Approximate values from a learned model for real and hypothetical materials.

Compound  Method  Remark  Young's modulus [GPa]
amorphous Ge49Hf9Te42  ML-r2SCAN+rVV10  a learned potential made the glass  37.9
amorphous Zn₀.₆Si₀.₂₈In₀.₁₂O₁.₃₄  ML-r2SCAN+rVV10  a learned potential made the glass  87
amorphous Ga₁₂Ge₈S₃₇Se₄₃  ML-r2SCAN+rVV10  a learned potential made the glass  16.7
amorphous La57Ni36Si7 oxide  ML-r2SCAN+rVV10  a learned potential made the glass  81
amorphous La₀.₉₇Al₀.₀₃O₁.₅  ML-r2SCAN+rVV10  a learned potential made the glass  76
amorphous In62Sn19Te19 oxide  ML-r2SCAN+rVV10  a learned potential made the glass  96
amorphous Sc41Cr32Zn27 oxide  ML-r2SCAN+rVV10  a learned potential made the glass  91
amorphous Sb40Ge10S26Se24  ML-r2SCAN+rVV10  a learned potential made the glass  21.8